compound	space group	functional	remark	maximum zone-center phonon frequency (no LO-TO splitting) [cm⁻¹]
Rb4GaF7	P-1, no. 2	ML-DFT-r2SCAN	without LO-TO splitting	516
Tm6C2O2N	P-3m1, no. 164	ML-DFT-r2SCAN	without LO-TO splitting	583
Mg6AlO8	Fm-3m, no. 225	ML-DFT-r2SCAN	without LO-TO splitting	620
Ba2Sc2(B2O5)(BO3)2	C2/c, no. 15	ML-DFT-r2SCAN	without LO-TO splitting	1405
Hg8Cd7ReTe8S8	P1	ML-DFT-r2SCAN	without LO-TO splitting	284
NiCoO2	Pnnm, no. 58	ML-r2SCAN+U	without LO-TO splitting	547
TlCo3AsO6	Fm-3m	ML-r2SCANh	without LO-TO splitting	728
MgAu2F8	C2/m, no. 12	ML-r2SCAN+rVV10	without LO-TO splitting	641
CsRb2K3Cl6	C2/m	ML-r2SCAN+rVV10	without LO-TO splitting	184
La2NdDy3O9	R-3, no. 148	ML-DFT-r2SCAN	without LO-TO splitting	596
LuBiO4	P21/c	ML-PBE0	without LO-TO splitting	687
Ba2Ca2GeAsO	I4mm, no. 107	ML-r2SCAN+rVV10	without LO-TO splitting	325
GeRe2O8	C2/m	ML-r2SCAN+U+rVV10	without LO-TO splitting	1020
Bi4O3Se3	R3m, no. 160	ML-r2SCAN+rVV10	without LO-TO splitting	442
AgCaCrF6	P-31c, no. 163	ML-r2SCAN+U	without LO-TO splitting	555
Ra2MnTaO6	I4/mmm, no. 139	ML-r2SCAN+U	without LO-TO splitting	762
Ra3Al3Ge2SbO14	P321, no. 150	ML-DFT-r2SCAN	without LO-TO splitting	878
BaSr2HfW2O11	Immm, no. 71	ML-DFT-r2SCAN	without LO-TO splitting	901
Li2CeS3	C2/m, no. 12	ML-DFT-r2SCAN	without LO-TO splitting	337
Be3Zn3MoS8	Pmn21	ML-HSE06+D3	without LO-TO splitting	607
Sr3CuF7	Cmcm, no. 63	ML-DFT-r2SCAN	without LO-TO splitting	431
Na12Ti4Zn6Si4Ge3	P4/mmm, no. 123	ML-DFT-r2SCAN	without LO-TO splitting	404
CaMn(BO3)2	P-1, no. 2	ML-r2SCAN+U	without LO-TO splitting	1299
Sr12Ti6Cd2Ir4O25	C2/m, no. 12	ML-DFT-r2SCAN	without LO-TO splitting	781